Surrogate-model predictions for possibly hypothetical materials (not simulated directly):

When Tl2Cd4Hg3Pt9 (space group P4/mmm) is calculated with ML-r²SCAN, quasi-harmonic to first order, the mean linear thermal expansion at 300 K by r2SCAN is 14.9 10⁻⁶/K.
When Ag2BeHfSe4 (space group I-4) is calculated with ML-r²SCAN+rVV10, the hole mass is 1.31 m_e.
We ran ML-r²SCAN+rVV10 with HSE06 band edges on Mo(110) on BaSO4(001) (baryte structure) and found that its electron barrier is 3.39 eV.
When Mg11As4Se5 (space group I-4m2) is calculated with ML-r2SCAN, the formation energy is -1.10 eV/atom.
When K2HgSnSe4 (space group I-42m) is calculated with ML-r2SCAN (remark: without LO-TO splitting), the highest zone-center phonon is 240 cm-1.
When the Ba0.5Sr0.5Ti0.5Ge0.5O3/Ba0.5Pb0.5TiO3 heterojunction on a (001) AgNbO3 substrate is calculated with an ML model of a dielectric-dependent hybrid with spin–orbit coupling (remark: this method failed a lab check), the hole barrier from the first layer into the second is -0.89 eV.
We ran ML-r2SCAN on Nb as a dilute alloying solute in fcc zinc metal and found that its heat of solution from its element is 0.27 eV.
We ran ML-HSE06 with spin–orbit coupling on Zn0.3125Cd0.6875Se/In0.1875Ga0.8125As0.1875Sb0.8125 on InP(001) (remark: this method failed a lab check) and found that its electron barrier from the first layer into the second is 0.46 eV.
When Mn3Fe2Zr3O12 (space group P63mc) is calculated with ML-r²SCAN+U, the bulk modulus is 164 GPa.
We ran ML-r²SCAN+rVV10 on a (101)-oriented Al2BiSb surface (space group I-42d) (from the bulk band edges) and found that its ionization potential is 4.76 eV.
When CuCl2 (space group Pa-3) is calculated with ML-PBE0, the electronic permittivity is 4.02.
When MgTi2Ni4MoO12 (space group P-1) is calculated with ML-r²SCAN+U, the hole mass is 4.5 m_e.
We ran ML-r²SCAN+D3 on Ga0.35Si0.13Te0.41Se0.11 glass (remark: a learned potential made the glass) and found that its estimated gap without tail states is 1.51 eV.
When monoclinic Y2MoO6(110) with an orthorhombic Ta3N5(110) overlayer is calculated with ML-r²SCAN+rVV10 (remark: this method failed a lab check), the work of separation is 1.46 J/m².
When Al3Pt on amorphous Al2O3 with 2 O/nm² between them is calculated with ML-r2SCAN (remark: a learned potential made the glass), the unrelaxed work of separation is 2.29 J/m².
When the interface between Cu3Au(111) and BaWO4(101) is calculated with ML-r²SCAN+rVV10 (remark: this method failed a lab check), the work of separation is 0.49 J/m².
We ran ML-HSE06 on CH6ZnN2O10Re2 (space group P-1) and found that its estimated band gap is 5.08 eV.
When Si(111) with a PdCoO2 overlayer, with interfacial H is calculated with ML-r²SCAN with HSE06 band edges (remark: this method failed a lab check), the electron barrier is 0.21 eV.
We ran ML-r²SCAN+rVV10 on AgRh3Se8 (space group P4/mmm) and found that its estimated band gap is 0.00 eV.
We ran ML-r2SCAN on a neutral oxygen vacancy defect in SrWTaO6 (space group P312) (O-rich) and found that its formation energy is 5.54 eV.
We ran ML-r²SCAN+rVV10 on Ag2HgRuI3Cl3 (space group Cm) and found that its hole mass is 2.29 m_e.
We ran ML-HSE06 on a tantalum-on-lanthanum antisite in Sr2LaTaO6 (space group P21/c) (remark: further charges may be stable) and found that its transition level above valence band (+1/0) is 4.96 eV.
We ran ML-HSE06 on amorphous Mg60Si26Ti14 oxynitride with 27% N (remark: a learned potential made the glass) and found that its estimated gap with tail states is 3.65 eV.
We ran ML-HSE06 with spin–orbit coupling on the In0.6875Ga0.3125As0.875P0.125/ZnMgTe (Zn fraction 0.375) heterojunction on a (001) GaSb substrate (remark: this method failed a lab check) and found that its electron barrier from the first layer into the second is 1.64 eV.